Rough figures, taken from calculations and perturbed at random.

Modelling 1L-SnSe/1L-BiOI (remark: unreliable, as it has next to no gap; this method failed a lab check: barrier for holes) with approximate r2SCAN+rVV10 with HSE06 band edges, one finds that the valence band offset ΔE_v (positive if lower in SnSe) is -1.9 eV.
Within approximate HSE06 + spin-orbit coupling, the conduction band offset ΔE_c (positive if lower in In0.3125Al0.6875N) for the InxAl1−xN (x = 0.3125)/AlxGa1−xN (x = 0.5) interface, (0001) orientation, at the in-plane lattice constant of GaN comes to about 0.95 eV.
In the approximate r2SCAN+rVV10 with HSE06 band edges description of 1L-MoSSe/1L-HfSe2, the conduction band offset ΔE_c (positive if lower in HfSe2) is about 1.3 eV.
For Si-site P at the junction of amorphous Ti0.50(Si,Ge)0.50 with Si0.5Ge0.5 (sample no. 2, layer 3, site no. 1, local environment: 2 Ge, 2 Si), the segregation energy with respect to a bulk site at the approximate HSE06 + spin-orbit coupling level of theory is about -0.79 eV.
Checked the approximate DFT (r2SCAN) change in band lineup (InAs minus GaSb) for Cl as an interstitial at the interface of InAs on GaSb(001) (1.33×10¹⁴ per cm²) and got 0.15 eV.
According to approximate hybrid DFT (HSE06), the transition level (0/2−) below E_c for the P_{Si}–F_{i} complex in α-quartz SiO2 (remark: P_Si–F_i(0) is lower with its parts further apart; the host may rearrange around P_Si–F_i(-2)) equals 1.19 eV.
